# Approximate values from a learned model for possibly hypothetical materials

[ML-HSE06 + SOC] AlAs/GaP0.5625Sb0.4375 on AlAs0.25P0.75(110) (remark: this method failed a lab check): hole barrier from the first layer into the second = -0.99 eV
[ML-DFT (PBEsol)] BeZr3B5 [P-62m, No. 189]: bulk modulus = 227 GPa
[ML-r2SCAN+U] CuWO3F2 [Cmcm] (remark: without LO-TO splitting): top optical phonon = 1024 cm-1
[ML-r2SCAN+rVV10] Ca6AuNi [C2/m]: plasma frequency = 2.92 eV